Estimated by a model fitted to DFT

[ML-HSE06] zinc blende indium(III) phosphide (F-43m, cubic), Ru(i) migration, q=0: migration barrier = 1.01 eV